Estimated by a model fitted to DFT

Ni(111) (Fm3̄m) deposited on Zr₃Te(110) (I4̄) | ML-estimated r²SCAN+rVV10 | work of separation 4.3 J/m²
LaMg₃(100) (Fm3̄m) deposited on MgWO₄(110) (P2/c) | ML-estimated r²SCAN+rVV10 (remark: this method failed a lab check: work of separation) | work of separation 1.5 J/m²
AgMg(110) on SrMoO4(001) (scheelite structure) | ML-estimated r²SCAN+rVV10 (remark: this method failed a lab check: a work of adhesion's change between two substrates) | work of separation 0.7 J/m²
CuAu(001) (P4/mmm) deposited on Ba₂PbO₄(001) (I4/mmm) | ML-estimated r²SCAN+rVV10 (remark: this method failed a lab check: work of separation) | work of separation 1.6 J/m²
Pt3Sn(111) on LaOCl(001) (matlockite structure) | ML-estimated r²SCAN+rVV10 (remark: this method failed a lab check: a work of adhesion's change between two substrates) | work of separation 0.5 J/m²
Ga(010) bonded to Li-terminated LiAlO₂(101) | ML-estimated r²SCAN+rVV10 (remark: this method failed a lab check: a work of adhesion's change between two substrates) | work of separation 0.6 J/m²
Ta₅N₆(0001) (P6₃/mcm) deposited on ZnSiO₃(100) (C2/c) | ML-estimated r²SCAN+rVV10 (remark: this method failed a lab check: work of separation) | work of separation 3.6 J/m²
Cu₂ZnSiTe₄(001) (I4̄2m) deposited on RuAs₂(101) (Pnnm) | ML-estimated r²SCAN+rVV10 | work of separation 1.2 J/m²
P4/mmm Ba2Nb5O9(001) on Im-3m Li(111) | ML-estimated r²SCAN+rVV10 | work of separation 2 J/m²
Ce(111) bonded to quartz-type GeO₂(0001) | ML-estimated r²SCAN+rVV10 (remark: this method failed a lab check: a work of adhesion's change between two substrates) | work of separation 0.8 J/m²
Im-3m Na(110) on Fm-3m BaF2(110) | ML-estimated r²SCAN+rVV10 (remark: this method failed a lab check: work of separation) | work of separation 0.3 J/m²
Gd₂BiO₂(103) (I4/mmm) deposited on NaScO₂(101̄4) (R3̄m) | ML-estimated r²SCAN+rVV10 (remark: this method failed a lab check: work of separation) | work of separation 0.9 J/m²